Machine-learning estimates, not calculations

bixbyite Y2O3, -2 state of substitutional Hf on the Y sublattice diffusing with a Y vacancy
functional: surrogate r2SCAN
energy barrier for diffusion (excluding formation): 3.17 eV

4H-SiC, complex of the Mn interstitial and a single O interstitial at nearest-neighbour separation
functional: ML-HSE06
binding energy with the Fermi level at the valence band's top: 0.94 eV

α-quartz SiO2, complex of the B_Si substitutional defect and Te at a site normally held by O at nearest-neighbour separation
functional: ML-HSE06
pair binding energy for a Fermi level at the conduction band's bottom: 0.72 eV

wurtzite GaN, Fe on Ga's site next to Mn on Ga's site
functional: estimated HSE06
remark: shallow levels aren't counted
E(+2/+1) − E_VBM: 0.22 eV